* LaYCo10 in Pmmm: ML-r²SCAN shear modulus G 42.9 GPa
* Y(PtO3)Br in P4/nmm: ML-r²SCAN and r²SCAN+rVV10 static relative permittivity 11.7
* P-62m Pt2Ge(11-21) on I4/mmm Cs2HgO2(101): ML-r²SCAN+rVV10 with HSE06 band edges (remark: this method failed a lab check) electron injection barrier 1.95 eV
* Ti3MoIn2Ir2 (01-11) surface in P3m1: ML-r²SCAN surface energy σ 1.89 J m⁻²